Wherever a method is named below, the value is a machine-learned estimate of what it would give, not a calculation or measurement. Some random noise has been added.

The entry for a pair of adjacent defects in silicon comprising Cl occupying one Si site and Sn substituting for Si (remark: all defects neutral) records the ML-estimated HSE06 pair binding energy as about 0.3 eV.
The short answer is that the ML-estimated HSE06 pairing energy (isolated neutral defects minus neutral pair, positive if bound) for the first-neighbour pair formed by As substituting for W and F on the Se sublattice in monolayer WSe2 is about 2.5 eV.
Note on the 1NN complex of La on a host lattice site with Ca at a site normally held by Ge in germanium (remark: all defects neutral): pair binding energy with ML-estimated HSE06 is 2.5 eV.
According to ML-estimated r2SCAN+rVV10, the relaxed work of separation for the Ru(0001)/BaO-ended BaZrO3(001) (cubic perovskite structure) junction incorporating an amount of Cr equivalent to 0.53 ML (remark: this method failed a lab check: a work of adhesion's change between two substrates) equals 1.7 J/m2.
The table lists the ML-estimated HSE06 binding energy (neutral pair relative to its separate neutral parts, positive if bound) for Mg substituting for Hf immediately neighbouring an extra Na atom between lattice sites in hafnon, HfSiO4 as 6.8 eV.
According to ML-estimated HSE06, the binding energy (neutral pair relative to its separate neutral parts, positive if bound) for an interstitial Ag atom and Br substituting for Si side by side in SiGe, ordered as zinc blende (the real alloy is random) equals 1.97 eV.
The entry for SiGe (F-43m) containing the Pt_i defect and a single Fe atom replacing Ge as nearest neighbours records the ML-estimated HSE06 association energy (energy released on pairing, with all species neutral) as 1.60 eV.
The relaxed work of separation obtained with ML-estimated r2SCAN+rVV10 for the In(101)/LiF(001) (rock salt structure) stack with a sheet density of 1.1e15 F atoms per cm² between the layers (remark: this method failed a lab check: a work of adhesion's change between two substrates) is 0.48 J/m2.
